These calculated values have been blurred a little, so none is exact.

What does approximate HSE06 give for the metastable (2−/−) charge transition level above the VBM of a complex of a fluorine dopant on an oxygen site and a hafnium vacancy (F<sub>O</sub>–V<sub>Hf</sub>) in ferroelectric orthorhombic HfO<sub>2</sub> (remark: F_O–v_Hf can rearrange into a lower defect)? about 1.52 eV.
Evaluating the barrier height for holes going from MgS to AlP<sub>0.6875</sub>Sb<sub>0.3125</sub> for MgS/AlP0.6875Sb0.3125 on GaAs(110) with approximate HSE06 with spin–orbit coupling gives -2.82 eV.
Within approximate HSE06, the E<sub>bind</sub> for neutral pair from neutral constituents (energy released on pairing) for a complex of phosphorus on a lattice site and antimony on a lattice site (P<sub>Ge</sub>–Sb<sub>Ge</sub>) in diamond-cubic Ge (Fd-3m, No. 227) comes to 0.04 eV.
[approximate r2SCAN+rVV10] The separation work for HfS<sub>2</sub>(0001) (P-3m1) covered by ScAl<sub>3</sub>(111) (Pm-3m) (remark: this method failed a lab check: work of separation) is about 0.26 J/m².
Here the segregation energy per defect for the 2-fold supercell of a Σ3(112) tungsten boundary whose tight-site atom is replaced by Si is given by approximate r2SCAN (VASP, on a learned potential's structure, grain ang: 15, mesh ang: 45) as -0.60 eV.
When Be vacancy in wurtzite BeO (P63mc) is treated with approximate HSE06, the (2−/−) charge transition level above the VBM is 2.50 eV.
System: a complex of a silicon dopant on an indium site and a zinc dopant on a gallium site (Si<sub>In</sub>–Zn<sub>Ga</sub>) in CuAu-I ordered InGaAs<sub>2</sub> (an ordered alloy); functional: approximate HSE06; E<sub>bind</sub> for neutral pair from neutral constituents (energy released on pairing): 1.2 eV.
System: Si(100) (Fd-3m) contacted by FeRh(100) (Pm-3m) (remark: this method failed a lab check: a barrier's change between two metals on one substrate); functional: approximate r2SCAN+rVV10 with HSE06 band edges; electron barrier height: about 0.77 eV.
For the E<sub>bind</sub> for neutral pair from neutral constituents (energy released on pairing) for Si on Ga's site next to interstitial H in InGaZnO4 (P2/m, an ordered alloy), the approximate HSE06 value is -0.24 eV.
The table lists the approximate HSE06 (2−/−) charge transition level above the VBM for a complex of a fluorine dopant on an oxygen site and a silicon dopant on a hafnium site (F<sub>O</sub>–Si<sub>Hf</sub>) in ferroelectric orthorhombic HfO<sub>2</sub> (remark: some electrons of F_O–Si_Hf(-2) may be the host's own) as about 5.62 eV.
The E<sub>bind</sub> for Ge<sub>C</sub><sup>0</sup> + S<sub>C</sub><sup>-</sup> → (Ge<sub>C</sub>-S<sub>C</sub>)<sup>-</sup> (energy released on pairing) obtained with approximate HSE06 for Ge on C's site next to S on C's site in C (Fd-3m) is about -0.42 eV.
If approximate r2SCAN+rVV10 is used for Pt(100)/1L PtS<sub>2</sub>, the resulting rigid work of separation is about 1.52 J/m².
The value we adopt for the approximate r2SCAN relative energy ΔE at the substitutional P site in the third atomic layer of In<sub>0.5</sub>Ga<sub>0.5</sub>P (main interface site taken as zero) of As in place of P at the interface of In0.5Al0.5P on In0.5Ga0.5P(001) (1.55×10¹⁴ per cm²) is 0.0 eV.
